Ca4C3S (R3m, rhombohedral) / ML-r²SCAN+rVV10 / wavelength (dip in reflectance): 588 nm
Ba2CaCu2Te4Pt3 (P-4m2, tetragonal) / ML-r2SCAN / interband ε2 (1.5 eV): 7.8